Surrogate-model predictions for materials that may not exist (not first-principles results).

* GaZr4Se8 (Immm): ML-r2SCAN+rVV10 bare plasma frequency ω_pl 2.33 eV
* Sr2Rh12P7 (No. 147): ML-DFT (r2SCAN) bare plasma frequency ω_pl 2.23 eV
* TmTaSi (No. 129): ML-DFT (r2SCAN) r2SCAN plasma frequency 3.76 eV
* Fe2Ni2Ir (C2): ML-DFT (r2SCAN) bare plasma frequency ω_pl 3.87 eV
* Ca2Co5C4 (No. 69): ML-DFT (r2SCAN) bare plasma frequency ω_pl 2.82 eV
* MgAgRh4 (No. 191): ML-DFT (r2SCAN) bare plasma frequency ω_pl 5.04 eV
* Ti12Ga3Si2PtAu2 (No. 6): ML-DFT (r2SCAN) bare plasma frequency ω_pl 1.84 eV
* TiVP2 (No. 164): ML-DFT (r2SCAN) bare plasma frequency ω_pl 2.56 eV
* Sc5Sn2Se2 (No. 64): ML-DFT (r2SCAN) bare plasma frequency ω_pl 1.78 eV
* Zr6C2Br (No. 58): ML-DFT (r2SCAN) bare plasma frequency ω_pl 1.94 eV
* Hf2Cu2Ni4Pt (No. 123): ML-DFT (r2SCAN) bare plasma frequency ω_pl 3.24 eV
* IrPtSi2 (No. 31): ML-DFT (r2SCAN) bare plasma frequency ω_pl 4.15 eV